A fitted model's guesses for real and hypothetical materials (not first-principles results)

We ran ML-r2SCAN on the TiSn4O10 (01-2) surface in P-1 (from the bulk band edges) and found that its valence band maximum below the vacuum level is 8.05 eV.

When the ordered Ba3.5Sr0.5La2N4O (001) surface in Cmce (from the bulk band edges) is calculated with ML-HSE06, the valence band maximum below the vacuum level is 1.91 eV.

When the Au2SiTe3 (010) surface in Cc (from the bulk band edges) is calculated with ML-r2SCAN+rVV10, the valence band maximum below the vacuum level is 4.97 eV.

We ran ML-r2SCAN+rVV10 on the Ba5P4 (100) surface in Pnma (from the bulk band edges) and found that its valence band maximum below the vacuum level is 2.26 eV.